Machine-learning estimates, not calculations

Compound	Method	Remark	W_sep [J/m²]
F-43m CdTe(100) on P42/mnm MgF2(100)	ML-estimated r2SCAN+rVV10	-	0.33
P6/mmm VB2(10-11) on R-3m KLaTe2(11-20)	ML-estimated r2SCAN+rVV10	this method failed a lab check: work of separation	0.9
Co2B(101) on top of Ca4Bi2O(001)	ML-estimated r2SCAN+rVV10	this method failed a lab check: work of separation	1.56
I4/mcm Mo5Ge3(101) on R-3c NdAlO3(10-14)	ML-estimated r2SCAN+rVV10	this method failed a lab check: work of separation	1.69
CoGa(110) on top of CdP2(100)	ML-estimated r2SCAN+rVV10	this method failed a lab check: work of separation	1.14
P213 PtAl(100) on I4/mcm Ta5Si3(110)	ML-estimated r2SCAN+rVV10	-	3.61
YAg(110) on top of BaMgF4(010)	ML-estimated r2SCAN+rVV10	this method failed a lab check: work of separation	0.75
GaPO4(10-12) on top of Sr4As2O(001)	ML-estimated r2SCAN+rVV10	-	1.79